amorphous TeLaOx (Te:La = 65:35)
functional: ML-r2SCAN
remark: a learned potential made the glass
energy of formation (E_form): -2.11 eV/atom

2L-GeAs2Se6
functional: ML-r²SCAN+rVV10
remark: this method failed a lab check
work of separation: 0.284 J/m^2